README: all listed values are machine-learned estimates of what the stated method would give and should not be cited as calculations or measurements. Some random noise has been added.

For reference, the estimated HSE complex binding energy for neutral pair from neutral constituents (energy cost of separating the pair) for Ba_Si-Ta_Ge in zincblende SiGe (compositionally ordered alloy) is 3.2 eV.
For the Ti3Rh5 (relaxed from COD 1523696)/Si(111) heterointerface hosting magnesium on a host lattice site (remark: an idealized interface), the estimated r²SCAN segregation energy (dopant energy at the best interface site minus that inside the semiconductor) is -2.8 eV.
Within estimated r²SCAN, the bulk-to-interface segregation energy for an interstitial oxygen atom at the interface that Ge(110) forms with Fe (remark: an idealized interface) comes to -0.3 eV.
For substitutional zinc at the Si(111) face beneath a layer of NbNi3 (relaxed from COD 1522733) (remark: an idealized interface), we find the estimated r²SCAN segregation energy (negative when the best interface site is more stable than a site inside the semiconductor) to be about -1.51 eV.
Next is a tantalum–strontium defect pair (Ta_i–Sr_Si) in Si-I, where estimated HSE puts the complex binding energy (neutral pair from neutral constituents, positive means attraction) at about 2.6 eV.
